Machine-learning estimates, not calculations

estimated HSE06 predicts that Zr on Si moving with a neighbouring V_Si, q = -2 in SiC (space group F-43m) (3C) has a hopping barrier for long-range diffusion of 4.19 eV.
surrogate r2SCAN gives Ti interstitial carrying total charge +1 in ZrO2 (monoclinic) a migration barrier of 2.71 eV.